Machine-learning estimates for real and hypothetical materials (not calculations):

B13H13Cl3OS (P21) was studied in ML-r2SCAN+rVV10, where its m_h equals 14.1 m_e. Within ML-r2SCAN, the (101) surface of SrRhZnSn2 (P4/nmm) is found to have a work function of 3.13 eV. the In0.125Al0.5625Ga0.3125As0.9375P0.0625/aluminum arsenide heterojunction (substrate: GaAs(001)) was studied in ML-HSE06 + SOC (remark: this method failed a lab check), where its valence band offset (In0.125Al0.5625Ga0.3125As0.9375P0.0625 relative to AlAs) equals 0.28 eV. Within ML-r2SCAN+rVV10, a film of zinc telluride (110) [F-43m] on calcium pyrovanadate (101) [P-1] (remark: this method failed a lab check) is found to have a work of interfacial separation of 0.38 J m-2. Within ML-r2SCAN+rVV10, Mn3As2Te6 (2L) (remark: this method failed a lab check) is found to have an interlayer separation energy of 0.389 J m-2. amorphous As27Se47S26 was studied in ML-r2SCAN (remark: a learned potential made the glass), where its static relative permittivity equals 9.0. Ag2PdCl4 (Cmce) was studied in ML-r2SCAN, where its bulk modulus equals 30.0 GPa. the hafnium monosilicide (110) [Pnma]/indium vanadate (001) [Cmcm] interface was studied in ML-r2SCAN+rVV10 with HSE06 band edges (remark: this method failed a lab check), where its n-type barrier height equals 0.98 eV. Within ML-r2SCAN+rVV10, Ag2InAlTe2Se2 (C2) (remark: without LO-TO splitting) is found to have an ω_max(Γ) of 339 cm-1. CsSnPS4 (I4/mcm) was studied in ML-r2SCAN+rVV10, where its electron effective mass equals 0.60 m_e. Within ML-r2SCAN+rVV10, Sr(111) on IrO2(100) (rutile structure) (remark: this method failed a lab check) is found to have a work of separation (WoS) of 3.99 J m-2. The Ac–Al antisite pair in AcAl3O6 (Ia-3) (charge: 0) was studied in ML-r2SCAN, where its antisite pair formation energy (nearby sites) equals 3.73 eV. Within ML-r2SCAN, MnBe2Cr3Ni10Rh16 (R-3m) is found to have a ΔE_f of -0.14 eV atom⁻¹. a film of osmium diphosphide (101) [Pnnm] on sodium tetrafluoroaluminate (010) [Cmcm] was studied in ML-r2SCAN+rVV10 (remark: this method failed a lab check), where its work of interfacial separation equals 0.32 J m-2. the interface between Ca3Ni and amorphous hafnium oxide was studied in ML-r2SCAN (remark: a learned potential made the glass), where its unrelaxed work of adhesion equals 2.71 J m-2. ZnCo2(HPO3)3 (Cm) was studied in ML-r2SCAN+U, where its m_h equals 9.8 m_e. Within ML-r2SCAN, amorphous 71.4TiO2·9.9Bi2O3·18.7WO3 (remark: a learned potential made the glass) is found to have a static relative permittivity of 27.4. Within ML-RPBE, the (112) surface of Ta2Si (I4/mcm) is found to have a N adsorption energy (RPBE) of -2.21 eV. Within ML-r2SCAN+rVV10 with HSE06 band edges, 1L antimony telluride on a palladium (110) electrode (remark: this method failed a lab check) is found to have an n-type barrier height of 0.07 eV. a film of Ti3AlC (100) [Pm-3m] on Ag2BaSnS4 (010) [I222], fit 2 was studied in ML-r2SCAN+rVV10 (remark: this method failed a lab check), where its work of interfacial separation equals 1.95 J m-2. LiCa2Si3O8(OH) (P-1) was studied in ML-r2SCAN, where its m_h equals 9.8 m_e. The (1 0 0) facet of Ca2SnO4 (Pbca) (from the bulk band edges) was studied in ML-HSE06, where its ionisation energy equals 6.85 eV. Within ML-r2SCAN+rVV10 with HSE06 band edges, the point defect Pd_Al in CuAlSnS4 (Imma) (under the most favorable growth conditions for the defect) (remark: further charges may be stable) is found to have a defect formation enthalpy with the Fermi energy at midgap of 0.77 eV. amorphous Ga20Si6Te29Se45 was studied in ML-r2SCAN (remark: a learned potential made the glass), where its static relative permittivity equals 15.8.